Estimates for ideal, clean interfaces

{"formula": "Pb(111) on LaAlO3(10−14) (rhombohedral perovskite structure)", "xc": "estimated r2SCAN+rVV10", "remark": "this method failed a lab check: a work of adhesion's change between two substrates", "W_sep [J/m2]": 0.5}
{"formula": "ferroelectric orthorhombic ZrO2(100)/cubic MgTe2(100) interface", "xc": "estimated r2SCAN+rVV10", "W_sep [J/m2]": 0.64}
{"formula": "Ru(0001)/Ti-terminated Mn5Si3-structured Ti5Si3(0001) interface", "xc": "estimated r2SCAN+rVV10", "remark": "this method has passed no lab check, and failed one on pairs that react", "W_sep [J/m2]": 4.82}
{"formula": "cubic Ar(111)/monoclinic LuNbO4(22-1) interface", "xc": "estimated r2SCAN+rVV10", "W_sep [J/m2]": 0.17}
{"formula": "1T-PdTe2(0001)/rock-salt MgO(100) interface", "xc": "estimated r2SCAN+rVV10", "remark": "this method failed a lab check: work of separation", "W_sep [J/m2]": 0.41}
{"formula": "L-Mg2NF(100)/rhombohedral Ba2BiSbO6(10-11) interface", "xc": "estimated r2SCAN+rVV10", "W_sep [J/m2]": 0.94}
{"formula": "Fm-3m Al(100) on I41/a SrWO4(112)", "xc": "estimated r2SCAN+rVV10", "remark": "this method failed a lab check: work of separation", "W_sep [J/m2]": 0.59}
{"formula": "R-3c InBO3(10-14) on Imm2 SrSi6N8(010)", "xc": "estimated r2SCAN+rVV10", "W_sep [J/m2]": 2.5}
{"formula": "orthorhombic SrSn(010)/orthorhombic HfSi(001) interface", "xc": "estimated r2SCAN+rVV10", "W_sep [J/m2]": 1.09}
{"formula": "P63/mmc Mg(0001) on Cmce CoGe2(110)", "xc": "estimated r2SCAN+rVV10", "W_sep [J/m2]": 1.92}
{"formula": "cubic LaTe(100)/tetragonal Ti4O5(001) interface", "xc": "estimated r2SCAN+rVV10", "W_sep [J/m2]": 1.42}
{"formula": "P63/mmc InGaO3(0001) on R-3m YOF(0001)", "xc": "estimated r2SCAN+rVV10", "W_sep [J/m2]": 0.85}
{"formula": "Pnma NiGe(101) on P4/mbm YB4(110)", "xc": "estimated r2SCAN+rVV10", "W_sep [J/m2]": 2.94}
{"formula": "P42/n Nb3Si(100) on Pm-3m TbZn(100)", "xc": "estimated r2SCAN+rVV10", "W_sep [J/m2]": 3.47}
{"formula": "Au(001)/wurtzite-structured ZnO(10−10) interface", "xc": "estimated r2SCAN+rVV10", "remark": "this method failed a lab check: a work of adhesion's change between two substrates", "W_sep [J/m2]": 1.28}
{"formula": "cubic Fe(111)/tetragonal Pd4S(110) interface", "xc": "estimated r2SCAN+rVV10", "W_sep [J/m2]": 3.56}
{"formula": "cubic Co2MnSi(110)/orthorhombic Sb2Se3(101) interface", "xc": "estimated r2SCAN+rVV10", "remark": "this method failed a lab check: work of separation", "W_sep [J/m2]": 1.81}
{"formula": "Fd-3m MgRh2O4(100) on Pm-3m BaZrO3(100)", "xc": "estimated r2SCAN+rVV10", "W_sep [J/m2]": 2.17}
{"formula": "hexagonal PtSn(10-10)/cubic NaBr(100) interface", "xc": "estimated r2SCAN+rVV10", "remark": "this method failed a lab check: work of separation", "W_sep [J/m2]": 0.38}
{"formula": "antifluorite Rh2P(111)/orthorhombic Ag3AsS4(010) interface", "xc": "estimated r2SCAN+rVV10", "remark": "this method failed a lab check: work of separation", "W_sep [J/m2]": 1.36}
{"formula": "cubic NbO(110)/δ-NbN(100) interface", "xc": "estimated r2SCAN+rVV10", "W_sep [J/m2]": 1.88}
{"formula": "Fdd2 Y3Ge5(001) on Fm-3m Pd(110)", "xc": "estimated r2SCAN+rVV10", "W_sep [J/m2]": 4.06}
{"formula": "Pt(111)/β-NaFeO2-structured MgSiN2(100) interface", "xc": "estimated r2SCAN+rVV10", "remark": "this method failed its lab check", "W_sep [J/m2]": 2.5}
{"formula": "orthorhombic PtGeSe(010)/cubic CsF(100) interface", "xc": "estimated r2SCAN+rVV10", "W_sep [J/m2]": 0.29}